# Approximate values from a learned model

ML-DFT (r2SCAN) run on HfZr2IrNb2Al3 (space group Amm2) finished: bulk modulus = 151 GPa
ML-r2SCAN+rVV10 run on HfNbCu2Te4Br7 (space group R-3) finished: bulk modulus = 19 GPa